Machine-learning estimates, not calculations

According to ML-estimated r²SCAN+rVV10, trigonal HfSe2 (0001) on top of rhombohedral RbTmO2 (10-11) has a W_sep of 0.32 J m-2.
At the ML-estimated r²SCAN+rVV10 level, V (110) on YSi (010) (CrB structure) (remark: this method has passed no lab check, and failed one on pairs that react) shows a W_sep of 2.63 J m-2.
According to ML-estimated r²SCAN+rVV10, orthorhombic MgB4 (100) on top of cubic Mg2Si (111) has a W_sep of 1.29 J m-2.
According to ML-estimated r²SCAN+rVV10, cubic MgO (100) on top of monoclinic BiSe2 (100) has a W_sep of 0.42 J m-2.
At the ML-estimated r²SCAN+rVV10 level, cubic Cs2TeCl6 (111) on top of orthorhombic Cu2CdGeS4 (010) shows a W_sep of 0.24 J m-2.
According to ML-estimated r²SCAN+rVV10, I4/mcm CoSn2(101) on I4/mcm CsN3(100) (remark: this method failed a lab check: work of separation) has a W_sep of 0.32 J m-2.
At the ML-estimated r²SCAN+rVV10 level, Cmcm TaB(010) on P63/mmc PdTe(10-10) shows a W_sep of 3.52 J m-2.
At the ML-estimated r²SCAN+rVV10 level, Cu (001) on ZnTiO3 (0001) (ilmenite structure) (remark: this method failed a lab check: a work of adhesion's change between two substrates) shows a W_sep of 1.26 J m-2.